Machine-learning estimates, not calculations

HfZrO4 in Pc, substitutional barium on the zirconium site paired with substitutional silicon on the zirconium site, an ordered alloy by ML-HSE (remark: shallow levels aren't counted) => ε(+1/0) − Ev 0.75 eV